Formula	Space group	System	Method	Result
Si8C7	#21	-	ML-r²SCAN shifted to the HSE06 gap	real part of the complex refractive index at 589 nm 2.8
Zr5CSe5	#12	-	ML-DFT (r2SCAN)	interband contribution to ε2 at 0.5 eV 17
ScBiSe3	#11	-	ML-r²SCAN+rVV10	B 31 GPa
MnY2S4	#12	300 K	ML-DFT (r2SCAN)	wavenumber below which vibrational modes carry 50% of the heat current 53 cm-1
Zn2As2Se6	#148	-	ML-r²SCAN+rVV10	effective mass of holes in the a–b plane 0.6 mₑ
Ca30NiMnO32	#123	-	ML-r²SCAN+U	electron effective mass in the ab plane 11 mₑ
CoO2	#164	-	ML-r²SCAN+U+rVV10 and r²SCAN+U	Eb (electron polaron) 41 meV
In4Ga3Sn	#7	-	ML-DFT (r2SCAN)	absorption cross section per unit volume of a small sphere in water from 400 to 700 nm 4.9 μm²/μm³